Estimates for ideal, clean interfaces

* cubic Ta(110)/cubic TiRe(110) interface: ML-predicted r2SCAN+rVV10 W_sep 5.33 J/m^2